Surrogate-model predictions for known or invented materials (not first-principles results).

At the ML-r2SCAN level, BaLaSbO5 in P21/c shows a hole effective mass m_h* of 4.6 m0.
At the ML-r2SCAN+rVV10 level, GeAs2 in P-42_1m shows a hole effective mass m_h* of 0.53 m0.